Within an ML model of a dielectric-dependent hybrid+SOC, the LaAlxSc1−xO3 (x = 0.75)–SrxPb1−xTiO3 (x = 0.5) heterointerface, pseudomorphic on SrTiO3(001) (remark: this method failed a lab check) is found to have a valence band step from Sr0.5Pb0.5TiO3 to LaAl0.75Sc0.25O3 of -1.13 eV.
the β-AlxIn1−xGaO3 (x = 0.75)–β-Al1.25In0.5Ga0.25O3 heterointerface, pseudomorphic on β-Al0.25Ga1.75O3(−201) was studied in an ML model of a dielectric-dependent hybrid+SOC (remark: this method failed a lab check), where its valence band step from β-Al1.25In0.5Ga0.25O3 to β-Al0.75In0.25GaO3 equals -0.07 eV.
Within an ML model of a dielectric-dependent hybrid+SOC, the β-(AlxIn1−x)2O3 (x = 0.75)–β-AlInxGa1−xO3 (x = 0.25) heterointerface, pseudomorphic on β-Al0.5In0.25Ga1.25O3(010) (remark: this method failed a lab check) is found to have a valence band step from β-AlIn0.25Ga0.75O3 to β-Al1.5In0.5O3 of -0.17 eV.
Within an ML model of a dielectric-dependent hybrid+SOC, LaGaO3/AgTaO3 on LaGaO3(001) (remark: this method failed a lab check) is found to have a valence band step from AgTaO3 to LaGaO3 of -0.75 eV.
the PbTixGe1−xO3 (x = 0.25)–silver tantalate heterointerface, pseudomorphic on Ba0.5Pb0.5TiO3(001) was studied in an ML model of a dielectric-dependent hybrid+SOC (remark: this method failed a lab check), where its valence band step from AgTaO3 to PbTi0.25Ge0.75O3 equals 0.29 eV.
the K0.5Ag0.5Ta0.5Nb0.5O3–potassium niobate heterointerface, pseudomorphic on Ba0.5Pb0.5Sn0.5Ti0.5O3(001) was studied in an ML model of a dielectric-dependent hybrid+SOC (remark: this method failed a lab check), where its valence band step from KNbO3 to K0.5Ag0.5Ta0.5Nb0.5O3 equals 0.07 eV.
Within an ML model of a dielectric-dependent hybrid+SOC, the lead hafnate–strontium zirconate heterointerface, pseudomorphic on Ba0.5Pb0.5Sn0.5Ti0.5O3(001) (remark: this method failed a lab check) is found to have a valence band step from SrZrO3 to PbHfO3 of 1.23 eV.
Sr0.5Pb0.5SnO3/PbZrO3 on SrSnO3(001) was studied in an ML model of a dielectric-dependent hybrid+SOC (remark: this method failed a lab check), where its valence band step from PbZrO3 to Sr0.5Pb0.5SnO3 equals -0.36 eV.
the LaxY1−xScO3 (x = 0.5)–calcium hafnate heterointerface, pseudomorphic on YAl0.25Lu0.75O3(001) was studied in an ML model of a dielectric-dependent hybrid+SOC (remark: this method failed a lab check), where its valence band step from CaHfO3 to La0.5Y0.5ScO3 equals 0.51 eV.
the SrZrxSn1−xO3 (x = 0.5)–BaZrxTi1−xO3 (x = 0.75) heterointerface, pseudomorphic on PbSnO3(001) was studied in an ML model of a dielectric-dependent hybrid+SOC (remark: this method failed a lab check), where its valence band step from BaZr0.75Ti0.25O3 to SrZr0.5Sn0.5O3 equals -0.44 eV.
K0.5Na0.5TaO3/AgTa0.75Sb0.25O3 on AgTaO3(001) was studied in an ML model of a dielectric-dependent hybrid+SOC (remark: this method failed a lab check), where its valence band step from AgTa0.75Sb0.25O3 to K0.5Na0.5TaO3 equals -0.60 eV.
the La0.5Bi0.5Lu0.5Y0.5O3–calcium stannate heterointerface, pseudomorphic on PrScO3(001) was studied in an ML model of a dielectric-dependent hybrid+SOC (remark: this method failed a lab check), where its valence band step from CaSnO3 to La0.5Bi0.5Lu0.5Y0.5O3 equals 1.75 eV.